Machine-learning estimates, not calculations

According to ML-predicted r2SCAN, interstitial Mn, q = +2 in 4H-SiC has a migration enthalpy of 2.85 eV.